| Compound | Space group | Theory | Bulk elastic modulus [GPa] |
|---|---|---|---|
| Ca2HfZrN4 | #10 | ML-r2SCAN meta-GGA | 179 |
| MgTmFeO4 | #91 | ML-r²SCAN+U | 164 |